Machine-learning estimates, not calculations

alpha-Al2O3 (space group R-3c), one K atom in an interstitial position immediately neighbouring a single C atom replacing O
functional: ML-predicted HSE06
remark: shallow levels aren't counted
energy of the +5/+4 transition above the valence band top: 1.19 eV